Estimated by a model fitted to DFT

theta-aluminium oxide, pair made of interstitial hydrogen and an oxygen self-interstitial
functional: ML-predicted HSE06 hybrid DFT
complex binding energy (H_i^{-} + O_i^{2-} -> (H_i-O_i)^{3-}, positive if bound): -0.55 eV

rutile SnO2 (P42/mnm), La on Sn's site next to Ta on Sn's site
functional: ML-predicted HSE06 hybrid DFT
remark: shallow levels aren't counted
(2+/+) CTL above the VBM: 0.02 eV

4H-carborundum (P6_3mc), pair made of silicon-site aluminum and carbon-site arsenic
functional: estimated HSE06 hybrid DFT
complex binding energy (EF = Ev + Eg/2, positive if bound): 0.53 eV

HfO2 (Pca21), Fe on Hf's site next to Li on Hf's site
functional: ML-predicted HSE06 hybrid DFT
complex binding energy (EF = Ev + Eg/2, positive if bound): -0.28 eV

alpha-quartz SiO2 (P3221), interstitial F next to interstitial O
functional: ML-HSE06 hybrid DFT
complex binding energy (F_i^{0} + O_i^{0} -> (F_i-O_i)^{0}, positive if bound): 1.91 eV

diamond cubic elemental silicon, pair made of interstitial chromium and interstitial vanadium
functional: ML-HSE06 hybrid DFT
complex binding energy (neutral pair from neutral constituents, positive if bound): 1.11 eV

InGaZnO4 (P2/m), Hf on In's site next to Ta on In's site, an ordered alloy
functional: estimated HSE06 hybrid DFT
complex binding energy (p-type limit, EF = Ev, positive if bound): -0.31 eV

HfSiO4 (I41/amd), Fe on Hf's site next to a vacancy of Hf
functional: ML-HSE06 hybrid DFT
complex binding energy (Fe_Hf^{+} + V_Hf^{+} -> (Fe_Hf-V_Hf)^{2+}, positive if bound): -0.01 eV

wurtzite gallium(III) nitride (P6_3mc), pair made of gallium-site boron and gallium-site hafnium
functional: ML-estimated HSE06 hybrid DFT
complex binding energy (EF = Ev + Eg/2, positive if bound): 0.16 eV

rhombohedral lanthanum aluminum oxide (R-3c), pair made of aluminum-site beryllium and lanthanum-site hafnium
functional: surrogate HSE06 hybrid DFT
remark: shallow levels aren't counted
(0/-) CTL above the VBM: 5.01 eV

wurtzite aluminium nitride, pair made of aluminum-site lithium and nitrogen-site tellurium
functional: surrogate HSE06 hybrid DFT
complex binding energy (Li_Al^{+} + Te_N^{2+} -> (Li_Al-Te_N)^{3+}, positive if bound): 4.63 eV

rocksalt magnesia, pair made of interstitial iron and interstitial lithium
functional: ML-estimated HSE06 hybrid DFT
complex binding energy (neutral pair from neutral constituents, positive if bound): 0.37 eV